cubic LiHfIrSn in F-43m, V_Li, in the growth environment that most promotes this defect / ML-r2SCAN with HSE06 band edges (remark: further charges may be stable) / formation energy with Fermi level in mid gap -0.46 eV
orthorhombic YSbO4 in Pnna, Bi_Sb / an ML model of the study of a defect (r2SCAN, against HSE06's band edges) (remark: further charges may be stable) / defect's formation energy in mid-gap, under the growth that favours it 1.49 eV
orthorhombic SnGeO4 in Cmmm, Pb_Sn, in the growth environment that most promotes this defect / ML-r2SCAN with HSE06 band edges (remark: further charges may be stable) / formation energy with Fermi level in mid gap 1.01 eV
triclinic In(SeO3)(OH) in P-1, N_O, in the growth environment that most promotes this defect / ML-r2SCAN with HSE06 band edges (remark: further charges may be stable) / formation energy with Fermi level in mid gap 3.61 eV
tetragonal Cd2GeSiAs4 in I-4, V_Cd, in the growth environment that most promotes this defect / ML-r2SCAN+rVV10 with HSE06 band edges (remark: further charges may be stable) / formation energy with Fermi level in mid gap 1.30 eV
FeHf3O8 in P21/c, I on O's site, in the growth that favours it most / ML-r2SCAN with HSE06 band edges (remark: further charges may be stable) / formation energy with Fermi level in mid gap 3.66 eV
orthorhombic MgBe3Te4 in Pmn21, Cu_Be / an ML model of the study of a defect (r2SCAN, against HSE06's band edges, with one trapped carrier's self-interaction removed) (remark: further charges may be stable) / defect's formation energy in mid-gap, under the growth that favours it -0.36 eV
cubic TiV2O7 in Pa-3, Mo_V / an ML model of the study of a defect (r2SCAN, against HSE06's band edges) (remark: further charges may be stable) / defect's formation energy in mid-gap, under the growth that favours it -1.23 eV
tetragonal Be2SiO4 in I-4, C_O, in the growth environment that most promotes this defect / ML-r2SCAN with HSE06 band edges (remark: further charges may be stable) / formation energy with Fermi level in mid gap 4.75 eV
rhombohedral K3Ag3As2 in R-3m, Mn_Ag, in the growth environment that most promotes this defect / ML-r2SCAN+rVV10 with HSE06 band edges (remark: further charges may be stable) / formation energy with Fermi level in mid gap 0.94 eV
rhombohedral CuAlP2Se6 in R3, Li_i, in the growth environment that most promotes this defect / ML-r2SCAN+rVV10 with HSE06 band edges (remark: further charges may be stable) / formation energy with Fermi level in mid gap 0.82 eV
cubic InAl3Sb4 in P-43m, Ge_Al, in the growth environment that most promotes this defect / ML-r2SCAN with HSE06 band edges (remark: further charges may be stable) / formation energy with Fermi level in mid gap 0.71 eV
trigonal CaZn2Sb2 in P-3m1, La_Ca, in the growth environment that most promotes this defect / ML-r2SCAN+rVV10 with HSE06 band edges (remark: further charges may be stable) / formation energy with Fermi level in mid gap 0.44 eV
La6Zn2O6Te2Se3 in Imm2, Sb on Se's site / an ML model of the study of a defect (r2SCAN, against HSE06's band edges, with one trapped carrier's self-interaction removed) (remark: further charges may be stable) / defect's formation energy in mid-gap, under the growth that favours it 0.63 eV
FrWO3F in P-6, Fr vacancy / an ML model of the study of a defect (r2SCAN, against HSE06's band edges) (remark: further charges may be stable) / defect's formation energy in mid-gap, under the growth that favours it 0.91 eV
tetragonal Ag2ZnSiTe4 in I-4, P_Si, in the growth environment that most promotes this defect / ML-r2SCAN+rVV10 with HSE06 band edges (remark: further charges may be stable) / formation energy with Fermi level in mid gap 1.33 eV